Machine-learning estimates, not calculations

| compound | functional | remark | work of separation [J/m²] |
|---|---|---|---|
| NiAl(110) on Mo2C(110) (ζ-Fe2N structure) | ML-predicted r²SCAN+rVV10 | this method has passed no lab check, and failed one on pairs that react | 3.4 |
| hexagonal Re(10-11)/cubic Co(110) interface | ML-predicted r²SCAN+rVV10 | - | 5.14 |
| orthorhombic Nb3B4(001)/cubic TbMg(110) interface | ML-predicted r²SCAN+rVV10 | - | 2.94 |
| tetragonal In(110)/orthorhombic Ni3B(001) interface | ML-predicted r²SCAN+rVV10 | - | 2.86 |
| cubic ZrMo2(111)/tetragonal WSi2(110) interface | ML-predicted r²SCAN+rVV10 | - | 4.84 |
| hexagonal Mg(0001)/monoclinic V2O5(001) interface | ML-predicted r²SCAN+rVV10 | this method failed a lab check: work of separation | 3.16 |
| cubic RuAl(110)/trigonal Sb2Te(0001) interface | ML-predicted r²SCAN+rVV10 | - | 1.78 |
| orthorhombic Cu2ZnSiS4(010)/cubic Ge(111) interface | ML-predicted r²SCAN+rVV10 | - | 0.92 |